Machine-learning estimates, not calculations

{"formula": "HfZrO4", "sg": "Pc", "case": "1NN complex of a vacancy on the Zr sublattice with a single Cu interstitial, an ordered alloy", "xc": "ML-estimated HSE06", "remark": "shallow levels aren't counted", "ε(-2/-3) referenced to the valence band edge [eV]": 3.44}
{"formula": "α-Al2O3", "case": "Li on Al's site next to N on O's site", "xc": "ML-HSE06", "binding energy of the complex formed via Li_Al(-1) + N_O(0) → Li_Al–N_O(-1) [eV]": 1.23}